ML-r2SCAN predicts that glassy ZrO2–Bi2O3–Nb2O5 (64.9 mol% ZrO2, 26.4 mol% Bi2O3, 8.8 mol% Nb2O5) (remark: a learned potential made the glass) has a static dielectric constant of 25.6.